# Properties predicted by machine learning for possibly hypothetical materials (not calculations)

tetragonal Co-Ga-Zn compound Co2Ga9Zn [P4/mmm] by ML-DFT (r2SCAN) -> intraband plasma frequency 4.6 eV
Ti2N on Si(001), with segregated Sb by ML-r2SCAN with HSE06 band edges (remark: this method failed a lab check) -> n-type Schottky barrier height 0.3 eV
NiPd on amorphous SiO2 by ML-DFT (r2SCAN) (remark: a learned potential made the glass; this method failed a lab check) -> effective work function 4.6 eV
amorphous Ge33As10Sb4Te53 by ML-r2SCAN+rVV10 (remark: a learned potential made the glass) -> energy of formation ΔEf 0.1 eV atom⁻¹